P21/m ZrS3(001) on P6/mmm MgB2(0001) | ML-r2SCAN+rVV10 (remark: this method failed a lab check) | W_sep 1.84 J/m2
Pm-3m YZn(100) deposited on Fd-3m Ca2Nb2O7(110) | ML-r2SCAN+rVV10 (remark: this method failed a lab check) | W_sep 2.07 J/m2
Pm-3m ErMg(100) on Pnma MoO3(100) | ML-r2SCAN+rVV10 (remark: this method failed a lab check) | W_sep 5.55 J/m2
Pm-3m RuAl(111) on R-3m PdCoO2(01-12) | ML-r2SCAN+rVV10 (remark: this method failed a lab check) | W_sep 2.95 J/m2
I4/mmm RbAgO(110) on R-3m CsICl2(11-20) | ML-r2SCAN+rVV10 (remark: this method failed a lab check) | W_sep 0.22 J/m2
P2/c InNbO4(010) deposited on P6322 BaAl2O4(0001) | ML-r2SCAN+rVV10 (remark: this method failed a lab check) | W_sep 2.01 J/m2
P63mc BeO(0001)A deposited on Fd-3m MgAl2O4(111) | ML-r2SCAN+rVV10 (remark: this method failed a lab check) | W_sep 3.80 J/m2
P21/c Ba2TiO4(10-1) on I-42d CuInSe2(110) | ML-r2SCAN+rVV10 (remark: this method failed a lab check) | W_sep 1.00 J/m2
Fm-3m Pt(111) on P-3m1 La2O2S(01-11) | ML-r2SCAN+rVV10 (remark: this method failed a lab check) | W_sep 1.50 J/m2
Fm-3m PbF2(110) deposited on Pm-3m Ca3SnO(110) | ML-r2SCAN+rVV10 (remark: this method failed a lab check) | W_sep 1.64 J/m2
Cmcm NbB(010) deposited on Cmcm TiSi2(010) | ML-r2SCAN+rVV10 (remark: this method failed a lab check) | W_sep 4.80 J/m2
R-3m PdCoO2(0001) deposited on P63/mcm Zr5Si3(10-10) | ML-r2SCAN+rVV10 (remark: this method failed a lab check) | W_sep 5.95 J/m2
I-42d ZnSnP2(110) on P42/mnm MgF2(110) | ML-r2SCAN+rVV10 (remark: this method failed a lab check) | W_sep 0.46 J/m2
R-3m MgB9N(0001) deposited on I-42d CuAlS2(101) | ML-r2SCAN+rVV10 (remark: this method failed a lab check) | W_sep 1.44 J/m2
Fm-3m Cu(100) on Fm-3m YH2(110) | ML-r2SCAN+rVV10 (remark: this method failed a lab check) | W_sep 1.91 J/m2
Aem2 Bi2TeO5(100) deposited on P-6m2 TaN(10-11) | ML-r2SCAN+rVV10 (remark: this method failed a lab check) | W_sep 3.94 J/m2